Q: What does ML-DFT-HSE06 give for PdP2O6H2 [P-3]?
A: The estimated Eg is 4.09 eV.

Task: estimate the ML-r2SCAN+rVV10 with HSE06 band edges result for CrB (010) on a BaSnO₃ (110) substrate (remark: this method failed a lab check).
Answer: n-type barrier height -0.50 eV

Q: What does ML-DFT-r2SCAN give for Cs2KNd2InP6O21 [P1]?
A: The hole effective mass is 20.7 m₀.

Task: estimate the ML-r2SCAN+rVV10 result for Ti₂ThHoDy₂Sb₃ (0 1 0) [No. 5].
Answer: E_vac − EF 3.56 eV

Task: estimate the ML-r2SCAN+rVV10 result for HfRb₂Se₆S [No. 72].
Answer: estimated Eg 1.19 eV

Task: estimate the ML-r2SCAN+rVV10 result for Fm-3m MgS(100) on P63/mmc WS2(0001) (remark: this method failed a lab check).
Answer: work of separation (WoS) 0.32 J/m²

Q: What does ML-r2SCAN+rVV10 give for amorphous (SiO₂)₀.₇₁₈(Y₂O₃)₀.₂₁₂(B₂O₃)₀.₀₇₁ (remark: a learned potential made the glass)?
A: The volumetric mass density is 3.34 g/cm³.

Q: What does ML-DFT-r2SCAN give for NbNiSc [No. 189]?
A: The bare plasma frequency ωpl is 2.74 eV.